Estimated by a model fitted to DFT

When Ni(111) grown on Ti₂C(111) is calculated with ML-r2SCAN+rVV10, the interface separation energy is 5.3 J/m2. We ran ML-r2SCAN+rVV10 on SrTl(110) grown on YbPd(111) and found that its interface separation energy is 1.9 J/m2. We ran ML-r2SCAN+rVV10 on Be(101̄1) grown on TbTe(100) and found that its interface separation energy is 1.3 J/m2. When Hf₂Ge(101) grown on Ru₂B₃(101̄2) is calculated with ML-r2SCAN+rVV10, the interface separation energy is 4.4 J/m2. When Hf₅Ge₃(0001) grown on Ta₂C(101̄0) is calculated with ML-r2SCAN+rVV10, the interface separation energy is 4.8 J/m2. When TaSi₂(0001) grown on Li(100) is calculated with ML-r2SCAN+rVV10, the interface separation energy is 2 J/m2. When MoN(101̄0) grown on Sr₃Ti₂O₇(001) is calculated with ML-r2SCAN+rVV10 (remark: this method failed a lab check: work of separation), the interface separation energy is 1.6 J/m2. When CuAlSe₂(103) grown on NaCl(110) is calculated with ML-r2SCAN+rVV10, the interface separation energy is 0.4 J/m2. When ScS(100) grown on TbMg(110) is calculated with ML-r2SCAN+rVV10, the interface separation energy is 1.4 J/m2. When NdSe(100) grown on VRh₃(100) is calculated with ML-r2SCAN+rVV10, the interface separation energy is 2.8 J/m2. When Pm-3m HoRh(110) on P42/mnm TaO2(110) is calculated with ML-r2SCAN+rVV10, the interface separation energy is 2.4 J/m2. When Fm-3m PtIn2(110) on P-62m NaO(10-10) is calculated with ML-r2SCAN+rVV10 (remark: this method failed a lab check: work of separation), the interface separation energy is 1.1 J/m2. We ran ML-r2SCAN+rVV10 on Pm-3m BaSnO3(110) on F-43m CuI(100) and found that its interface separation energy is 0.7 J/m2. We ran ML-r2SCAN+rVV10 on P4/mmm FePt(101) on P-3m1 Ag2F(10-10) and found that its interface separation energy is 1.8 J/m2. We ran ML-r2SCAN+rVV10 on ThRh₃(100) grown on CdGeAs₂(100) (remark: this method failed a lab check: work of separation) and found that its interface separation energy is 3.4 J/m2. We ran ML-r2SCAN+rVV10 on Hf(0001) grown on ZrNi₃(0001) and found that its interface separation energy is 4.4 J/m2. When RbLaO₂(101̄4) grown on cubic ZnS(100) is calculated with ML-r2SCAN+rVV10, the interface separation energy is 1 J/m2. When Cmcm FeAl6(001) on Immm CsS(011) is calculated with ML-r2SCAN+rVV10 (remark: this method failed a lab check: work of separation), the interface separation energy is 0.9 J/m2. When Ti₅Al₂C₃(0001) grown on TiGa₃(112) is calculated with ML-r2SCAN+rVV10, the interface separation energy is 3.8 J/m2. We ran ML-r2SCAN+rVV10 on NiAs(101̄0) grown on LuRh₂(111) and found that its interface separation energy is 2.9 J/m2. We ran ML-r2SCAN+rVV10 on FeAl₃Si₂(001) grown on Li₃NbO₄(100) (remark: this method failed a lab check: work of separation) and found that its interface separation energy is 1.3 J/m2. We ran ML-r2SCAN+rVV10 on BaS(100) grown on BaS₃(001) and found that its interface separation energy is 0.3 J/m2. We ran ML-r2SCAN+rVV10 on R-3m MoB2(01-12) on Fm-3m Th(111) and found that its interface separation energy is 3.6 J/m2. We ran ML-r2SCAN+rVV10 on WB(001) grown on RuTe₂(110) (remark: this method failed a lab check: work of separation) and found that its interface separation energy is 1.9 J/m2.